Estimated by a model fitted to DFT

Q: What does surrogate HSE06 give for oxygen on the hafnium site next to tin in place of one hafnium atom in monoclinic HfO2 [P21/c]?
A: The binding energy (attraction positive) for O_Hf(-2) + Sn_Hf(0) → O_Hf–Sn_Hf(-2) is 0.37 eV.

Q: What does ML-HSE06 give for the Sr_Al-Fe_i pair in α-Al2O3 (remark: shallow levels aren't counted)?
A: The thermodynamic 0/-1 level above the valence band is 5.41 eV.

Task: estimate the ML-r2SCAN result for N interstitial in charge state +1 in 4H-SiC.
Answer: kinetic barrier to long-range diffusion 2.46 eV

Task: estimate the estimated HSE06 result for the Nb_Zr-Ni_Zr complex in monoclinic ZrO2 (remark: shallow levels aren't counted).
Answer: ε(0/-1) − E_V 1.46 eV